crystal; functional; remark; result
La0.5Bi0.5ScO3/KNb0.75Sb0.25O3 on PrScO3(001); an ML model of a dielectric-dependent hybrid with spin–orbit coupling; this method failed a lab check; valence-band offset (La0.5Bi0.5ScO3 minus KNb0.75Sb0.25O3) 0.9 eV
Y0.5Bi0.5ScO3/YInO3 interface, (001) orientation, at the in-plane lattice constant of PbHf0.25Sn0.75O3; an ML model of a dielectric-dependent hybrid with spin–orbit coupling; this method failed a lab check; valence-band offset (Y0.5Bi0.5ScO3 minus YInO3) 0.6 eV
β-In0.25Ga1.75O3/β-Al1.25In0.5Ga0.25O3 on β-Al0.75Ga1.25O3(001); an ML model of a dielectric-dependent hybrid with spin–orbit coupling; this method failed a lab check; valence-band offset (β-In0.25Ga1.75O3 minus β-Al1.25In0.5Ga0.25O3) 0.1 eV
Ba0.5Pb0.5ZrO3/Ba0.5Ca0.5HfO3 on KNbO3(001); an ML model of a dielectric-dependent hybrid with spin–orbit coupling; this method failed a lab check; valence-band offset (Ba0.5Pb0.5ZrO3 minus Ba0.5Ca0.5HfO3) 1.1 eV